# Machine-learning estimates for real and hypothetical materials

1. In0.5Ga0.5As/Al0.8125Ga0.1875As0.75Sb0.25 on InP(001): ML-HSE06 + spin-orbit coupling (remark: this method failed a lab check) VBM of In₀.₅Ga₀.₅As relative to Al₀.₈₁₂₅Ga₀.₁₈₇₅As₀.₇₅Sb₀.₂₅ 0.09 eV